# Neural-network predictions for real and hypothetical materials (not simulated directly)

We ran an ML model of the study of adsorption in HSE06 (starting from r2SCAN's structures) on the (11-20) facet of LaV<sub>9</sub>Sn<sub>8</sub>Se<sub>4</sub> in No. 148 and found that its H adsorption energy (HSE06) is -0.69 eV.
We ran ML-r²SCAN on the (110) surface of AlGaB2Sb4 in P-43m and found that its r²SCAN adsorption energy of H is -0.23 eV.
We ran ML-RPBE on the (100) surface of FeCoSi2 in P21 and found that its energy of adsorption of CH<sub>3</sub> (GGA-RPBE) is 0.67 eV.
We ran an ML model of the study of adsorption in HSE06+D4 (starting from r2SCAN's structures) on the (101) facet of CaSiSb<sub>2</sub> in No. 122 and found that its ΔE<sub>ads</sub> of F (HSE06-D4) is -1.71 eV.
We ran ML-RPBE on the (110) facet of Hf<sub>18</sub>Mo<sub>8</sub>B<sub>3</sub> in No. 12 and found that its energy of adsorption of CO (GGA-RPBE) is -2.82 eV.
We ran an ML model of the study of adsorption in HSE06 (starting from r2SCAN's structures) on the (110) facet of ordered Mg<sub>0.75</sub>Zn<sub>0.25</sub>ScAlO<sub>4</sub> in No. 7 and found that its F adsorption energy (HSE06) is 0.37 eV.
When the (0001) facet of Ni<sub>2</sub>Ga<sub>2</sub>Rh in No. 194 is calculated with ML-RPBE, the E<sub>ad</sub> of H using RPBE is -0.39 eV.
When the (10-10) surface of LiBeCu4 in P63mc is calculated with an ML model of the study of adsorption in HSE06+D4 (starting from r2SCAN+rVV10's structures), the ΔE<sub>ads</sub> of S (HSE06-D4) is -2.21 eV.
When the (001) facet of C<sub>6</sub>H<sub>18</sub>I<sub>4</sub>N<sub>2</sub>Pb in No. 14 is calculated with an ML model of the study of adsorption in HSE06+D4 (starting from r2SCAN+rVV10's structures), the ΔE<sub>ads</sub> of O (HSE06-D4) is 2.32 eV.
When the (010) facet of YIn<sub>2</sub>N<sub>3</sub> in No. 36 is calculated with an ML model of the study of adsorption in HSE06 (starting from r2SCAN's structures), the adsorption energy E<sub>ads</sub> of CO calculated with the HSE06 hybrid functional is -1.21 eV.
We ran ML-RPBE on the (111) facet of Sc<sub>6</sub>Ga<sub>2</sub>B in No. 225 and found that its E<sub>ad</sub> of S using RPBE is -3.56 eV.
We ran ML-RPBE on the (11-21) facet of TiNbGaC in No. 187 and found that its E<sub>ad</sub> of H using RPBE is -0.93 eV.